According to ML-r2SCAN+rVV10, NiAl (110) on top of C54-type TiSi₂ (001) (remark: this method failed a lab check) has a work of separation of 3.11 J/m². According to ML-r2SCAN+rVV10, TiN(001) on TiSi-ended Ti5Si3(0001) (Mn5Si3 structure) (remark: this method failed a lab check) has a work of separation of 1.95 J/m². According to ML-r2SCAN+rVV10, Al₃Sc (111) on top of rock salt-type TaN (001) (remark: this method failed a lab check) has a work of separation of 2.18 J/m². At the ML-r2SCAN+rVV10 level, Ca (111) on top of Ti-terminated PbTiO₃ (100) (remark: this method failed a lab check) shows a work of separation of 2.18 J/m². At the ML-r2SCAN+rVV10 level, Be (0001) on top of LiCl (001) (remark: this method failed a lab check) shows a work of separation of 0.20 J/m². According to ML-r2SCAN+rVV10, Zn(0001) on Si-ended CoSi(111) (FeSi structure) (remark: this method failed a lab check) has a work of separation of 2.10 J/m². According to ML-r2SCAN+rVV10, La (001) on top of MoSi₂ (001) (remark: this method failed a lab check) has a work of separation of 3.11 J/m². At the ML-r2SCAN+rVV10 level, Re (0001) on top of TiN (110) (remark: this method failed a lab check) shows a work of separation of 4.02 J/m². According to ML-r2SCAN+rVV10, Ce (001) on top of baddeleyite-type ZrO₂ (001) (remark: this method failed a lab check) has a work of separation of 2.09 J/m². According to ML-r2SCAN+rVV10, Ir (001) on top of LaInO₃ (100) (remark: this method failed a lab check) has a work of separation of 2.29 J/m². According to ML-r2SCAN+rVV10, Au (111) on top of B-terminated AlB₂ (0001) (remark: this method failed a lab check) has a work of separation of 2.29 J/m². At the ML-r2SCAN+rVV10 level, CuAu(101) on SrO(110) (rock salt structure) (remark: this method failed a lab check) shows a work of separation of 1.27 J/m².